Rough figures, taken from calculations and perturbed at random.

Going by approximate HSE06, the complex binding energy (energy released on pairing) for Fermi energy at mid-gap for the complex formed by aluminum-site zirconium and aluminum-site magnesium (Zr<sub>Al</sub>–Mg<sub>Al</sub>) in alpha-aluminum oxide should be 0.4 eV.
The entry for the complex formed by interstitial hydrogen and aluminum-site yttrium (H<sub>i</sub>–Y<sub>Al</sub>) in wurtzite aluminum nitride records the approximate PBE0 complex binding energy (energy released on pairing) for Y<sub>Al</sub> (q = 0) + H<sub>i</sub> (q = -1) → (Y<sub>Al</sub>-H<sub>i</sub>) (q = -1) as 0.2 eV.
Entry for the complex formed by hafnium-site yttrium and oxygen-site nitrogen (Y<sub>Hf</sub>–N<sub>O</sub>) in ordered Hf<sub>0.5</sub>Zr<sub>0.5</sub>O<sub>2</sub> (Pc, no. 7, ordered alloy) (remark: N_O–Y_Hf(+1) is lower with its parts further apart): approximate PBE0 complex binding energy (energy released on pairing) for N<sub>O</sub> (q = +2) + Y<sub>Hf</sub> (q = -1) → (N<sub>O</sub>-Y<sub>Hf</sub>) (q = +1) = -0.05 eV.
The predicted complex binding energy (energy released on pairing) for Zn<sub>Ga</sub> (q = 0) + Zn<sub>Ga</sub> (q = 0) → (Zn<sub>Ga</sub>-Zn<sub>Ga</sub>) (q = 0) for the complex formed by antisite zinc on the gallium sublattice and antisite zinc on the gallium sublattice (Zn<sub>Ga</sub>–Zn<sub>Ga</sub>) in IGZO (InGaZnO<sub>4</sub>) (P2/m, no. 10, ordered alloy), using approximate PBE0, is about 0.08 eV.
